Estimated by a model fitted to DFT

Q: What does estimated r2SCAN give for Au migration by the interstitial mechanism in ZrO2 (P42/nmc) (tetragonal, charge +3)?
A: The rate-limiting migration barrier is 2.26 eV.

Q: What does ML-r2SCAN give for Ti_int, q = 0 in 4H-SiC?
A: The kinetic barrier to long-range diffusion is 2.64 eV.